Learned estimates of DFT results for possibly hypothetical materials:

With ML-r²SCAN+rVV10 with HSE06 band edges, we obtain for a Fd-3m Ge (111)/C2/m MgMoO4 (110) heterostructure a VBO (Ge relative to MgMoO4) of 4.0 eV. Calculations on an I41/amd TiO2 (101)/I4/mmm Ba2ZnN2 (101) heterostructure, fit 2 with ML-r²SCAN+rVV10 with HSE06 band edges yield a VBO (TiO2 relative to Ba2ZnN2) of -3.1 eV. Calculations on Pnma LaCrO3(100) on P-4m2 Si3Ge(110) [diamond structure (100)] with ML-r²SCAN+rVV10 with HSE06 band edges yield a VBO (LaCrO3 relative to Si3Ge) of -2.7 eV. With ML-r²SCAN+rVV10 with HSE06 band edges, we obtain for a P-4m2 HgCdTe2 (100) [zincblende (110)]/F-43m CdS (111)A heterostructure a VBO (HgCdTe2 relative to CdS) of 1.2 eV. With ML-r²SCAN+rVV10 with HSE06 band edges, we obtain for a Pm-3m BaZrO3 (100)/I4/m Ba2CaWO6 (112) heterostructure a VBO (BaZrO3 relative to Ba2CaWO6) of 0.3 eV. Calculations on a P41212 TeO2 (100)/P-4m2 Ga2AsP (100) [zincblende (110)] heterostructure, fit 3 with ML-r²SCAN+rVV10 with HSE06 band edges yield a VBO (TeO2 relative to Ga2AsP) of -2.1 eV. With ML-r²SCAN+rVV10 with HSE06 band edges, we obtain for a Fm-3m K2SiF6 (111)/P21/c SrNb2O6 (011) heterostructure, fit 2 a VBO (K2SiF6 relative to SrNb2O6) of -3.6 eV. Calculations on a P21/c ZrO2 (110)/Fm-3m AgCl (111) heterostructure with ML-r²SCAN+rVV10 with HSE06 band edges yield a VBO (ZrO2 relative to AgCl) of -1.0 eV.